{"formula": "L12 CuAu3(111) on tetragonal Ba2OTe(001)", "xc": "ML-r2SCAN+rVV10", "remark": "this method failed a lab check", "ideal work of separation [J/m^2]": 0.81}
{"formula": "hexagonal Ti2AlC(0001) on tetragonal Sn(100)", "xc": "ML-r2SCAN+rVV10", "remark": "this method failed a lab check", "ideal work of separation [J/m^2]": 3.32}
{"formula": "hexagonal WB2(0001) on rhombohedral LaAlO3(10-14), lattice match 2", "xc": "ML-r2SCAN+rVV10", "remark": "this method failed a lab check", "ideal work of separation [J/m^2]": 2.07}
{"formula": "hexagonal AlN(10-10) on tetragonal Rb2CaH4(001)", "xc": "ML-r2SCAN+rVV10", "remark": "this method failed a lab check", "ideal work of separation [J/m^2]": 1.08}
{"formula": "cubic YbHg(100) on cubic ErNiSb(110), lattice match 2", "xc": "ML-r2SCAN+rVV10", "remark": "this method failed a lab check", "ideal work of separation [J/m^2]": 1.95}
{"formula": "mullite-type Bi2Al4O9(100) on TiO2(100) (P42/mnm)", "xc": "ML-r2SCAN+rVV10", "remark": "this method failed a lab check", "ideal work of separation [J/m^2]": 0.21}
{"formula": "rock-salt NdS(100) on hexagonal MoSe2(0001)", "xc": "ML-r2SCAN+rVV10", "remark": "this method failed a lab check", "ideal work of separation [J/m^2]": 0.78}
{"formula": "orthorhombic HfSi(001) on monoclinic Cu2GeSe3(010)", "xc": "ML-r2SCAN+rVV10", "remark": "this method failed a lab check", "ideal work of separation [J/m^2]": 1.73}
{"formula": "β-W(100) on monoclinic NdCuS2(001)", "xc": "ML-r2SCAN+rVV10", "remark": "this method failed a lab check", "ideal work of separation [J/m^2]": 2.58}
{"formula": "hexagonal WC(10-11) on tetragonal ZnSnAs2(101)", "xc": "ML-r2SCAN+rVV10", "remark": "this method failed a lab check", "ideal work of separation [J/m^2]": 2.36}
{"formula": "tetragonal Sn(101) on hexagonal AlN(10-10)", "xc": "ML-r2SCAN+rVV10", "remark": "this method failed a lab check", "ideal work of separation [J/m^2]": 1.35}
{"formula": "cubic TiN(100) on hexagonal MoS2(0001)", "xc": "ML-r2SCAN+rVV10", "remark": "this method failed a lab check", "ideal work of separation [J/m^2]": 0.80}
{"formula": "orthorhombic Cu3Sn(100) on rhombohedral Sr2NI(11-20)", "xc": "ML-r2SCAN+rVV10", "remark": "this method failed a lab check", "ideal work of separation [J/m^2]": 0.98}
{"formula": "Fd-3m Ge(111) on P-3m1 SrMg2As2(0001), fit 2", "xc": "ML-r2SCAN+rVV10", "remark": "this method failed a lab check", "ideal work of separation [J/m^2]": 1.07}
{"formula": "cubic MgTe2(110) on monoclinic BiSe2(10-1)", "xc": "ML-r2SCAN+rVV10", "remark": "this method failed a lab check", "ideal work of separation [J/m^2]": 0.67}
{"formula": "cubic Co2MnSi(111) on hexagonal NbN(10-10)", "xc": "ML-r2SCAN+rVV10", "remark": "this method failed a lab check", "ideal work of separation [J/m^2]": 3.45}